ML-r²SCAN predicts that tetragonal Y2Zr3Si6Ni20S4 (space group I4/mmm) has a permittivity at 633 nm (ε1) of -2.1.

ML-r²SCAN gives monoclinic Sr2Ir2Ga (space group C2/c) a permittivity at 633 nm (ε1) of 4.2.

ML-r²SCAN+rVV10 predicts that hexagonal La5Te3 (space group P6_3/mcm) has a permittivity at 633 nm (ε1) of -4.2.

ML-r²SCAN predicts that Y15HfTe3Ir3Au3 (space group Pmmn) has a permittivity at 633 nm (ε1) of -0.7.

ML-r²SCAN+rVV10 gives La8SbP3Ca4 (space group R-3m) a permittivity at 633 nm (ε1) of 0.5.

ML-r²SCAN predicts that tetragonal Zr4PtCu (space group I422) has a permittivity at 633 nm (ε1) of -8.5.

ML-r²SCAN gives Ba2SrCa6Mg3 (space group P63/mmc) a permittivity at 633 nm (ε1) of -7.7.

ML-r²SCAN gives HfNb2Zn3Pd6 (space group P31m) a permittivity at 633 nm (ε1) of -0.9.

ML-r²SCAN gives orthorhombic FeNiAl4 (space group Cmcm) a permittivity at 633 nm (ε1) of 5.1.

ML-r²SCAN gives LaSc2NiRh2Ga3 (space group I4/mmm) a permittivity at 633 nm (ε1) of 0.6.

ML-r²SCAN gives V5Cu3AgSe12 (space group P2/m) a permittivity at 633 nm (ε1) of 6.9.

ML-r²SCAN predicts that tetragonal ordered In0.125Ga0.75Al0.125 (space group P4/mmm) has a permittivity at 633 nm (ε1) of -51.0.

ML-r²SCAN gives orthorhombic La2Au4Pd5 (space group Fmmm) a permittivity at 633 nm (ε1) of -2.5.

ML-r²SCAN gives trigonal Sc4Zn27Fe12Sn2 (space group P3m1) a permittivity at 633 nm (ε1) of -2.9.

ML-r²SCAN predicts that orthorhombic ZnZr5Sn6 (space group Immm) has a permittivity at 633 nm (ε1) of 5.5.

ML-r²SCAN gives orthorhombic Ta3V8B (space group Imm2) a permittivity at 633 nm (ε1) of 1.3.

ML-r²SCAN gives tetragonal Cr3W (space group P4/mmm) a permittivity at 633 nm (ε1) of 17.6.

ML-r²SCAN+rVV10 predicts that Y5Se3 (space group P63/mcm) has a permittivity at 633 nm (ε1) of -5.1.

ML-r²SCAN predicts that Nb2AuGe4 (space group R-3m) has a permittivity at 633 nm (ε1) of 7.4.

ML-r²SCAN gives monoclinic MgPt3In2 (space group P2/m) a permittivity at 633 nm (ε1) of -7.1.

ML-r²SCAN gives tetragonal Ca2GaN (space group I4_1/a) a permittivity at 633 nm (ε1) of 3.5.

ML-r²SCAN predicts that tetragonal Rh2CuZn (space group P4/mmm) has a permittivity at 633 nm (ε1) of -5.4.

ML-r²SCAN gives NiIr2Pd (space group P4/mmm) a permittivity at 633 nm (ε1) of -28.3.

ML-r²SCAN predicts that orthorhombic Rh3Bi2As (space group Cmmm) has a permittivity at 633 nm (ε1) of -1.0.

ML-r²SCAN predicts that rhombohedral Sr2Au4ZnSn (space group R-3m) has a permittivity at 633 nm (ε1) of -9.8.

ML-r²SCAN predicts that hexagonal YRu2Ni3 (space group P6/mmm) has a permittivity at 633 nm (ε1) of -10.3.

ML-r²SCAN predicts that trigonal Cr2Fe8Ir12Pt3 (space group P3m1) has a permittivity at 633 nm (ε1) of -7.5.

ML-r²SCAN predicts that orthorhombic Ir2SnRu (space group Pmc2_1) has a permittivity at 633 nm (ε1) of -0.2.

ML-r²SCAN predicts that tetragonal La2Rh4GaSi3 (space group P-4m2) has a permittivity at 633 nm (ε1) of -1.8.

ML-r²SCAN+rVV10 predicts that orthorhombic SrRhBi3 (space group Amm2) has a permittivity at 633 nm (ε1) of -3.9.

ML-r²SCAN gives CaLaCu2Si2 (space group P-3m1) a permittivity at 633 nm (ε1) of -3.8.

ML-r²SCAN gives orthorhombic Zr5Nb3Al5Ir5 (space group Pmm2) a permittivity at 633 nm (ε1) of 6.7.